Machine-learning estimates, not calculations

## I4/mmm MoSi2(101) on P4/mmm NbIr(101)
ML-r2SCAN+rVV10 results
separation work: 4.13 J/m^2

## YGe(001)/BaSnO₃(100)
ML-r2SCAN+rVV10 results
remark: this method failed a lab check: work of separation
separation work: 2.49 J/m^2